Throughout this document, values are a machine-learned model's estimates of what the named functional would produce, not calculations or measurements. Some random noise has been added.

Density functional theory with ML-predicted r2SCAN puts the solute segregation energy (energy with the dopant at its preferred interface site less that with it in the semiconductor) for Ni at an interstitial site at the interface between amorphous Hf2La2O7 and Si(001) (remark: an idealized interface; a learned potential made the glass) at about 0.1 eV.
For the work of separation after relaxation for HfO2(110) (polar orthorhombic hafnia structure) covered first with a sheet density of 4.1e14 C atoms per cm² and then with Ta(110) (remark: this method failed a lab check: a work of adhesion's change between two substrates), the ML-predicted r2SCAN+rVV10 value is 2.2 J/m2.
What does ML-predicted r2SCAN give for the segregation energy per dopant atom of an interface between YB2 and Ge(001) containing one S atom in place of a host Ge atom (remark: an idealized interface)? about -3.73 eV.
Here the attachment energy (one extra neutral interstitial joining a neutral cluster, positive if bound) for the N_i defect added to the SnV cluster in Ge is given by ML-predicted HSE06 as 2.8 eV.
The table lists the ML-predicted HSE06 complex binding energy (sum of the two neutral formation energies minus that of the neutral pair) for SiGe, ordered as zinc blende (the real alloy is random) containing a single Cr atom replacing Ge and one Al atom in an interstitial position as nearest neighbours as 2.82 eV.
For a system consisting of a single Cu interstitial and a single Fe interstitial in adjacent positions in the 3C-SiC lattice, the ML-predicted HSE06 neutral-state binding energy is 1.46 eV.
The predicted segregation energy per dopant atom for substitutional B at an interface site in the Ti2Pd (relaxed from COD 1522585)/Si(110) stack (remark: an idealized interface), using ML-predicted r2SCAN, is -1.0 eV.
The table lists the ML-predicted r2SCAN minimum segregation energy (interface minus semiconductor interior, at the most favourable site) for the Mo/SiGe(001) interface with a substitutional As atom (remark: an idealized interface) as -1.3 eV.
The bulk-to-interface segregation energy obtained with ML-predicted r2SCAN for the Sb-on-Si substitution located at the Si(001)/TaIr3 (relaxed from COD 1538001) boundary (remark: an idealized interface) is -0.5 eV.
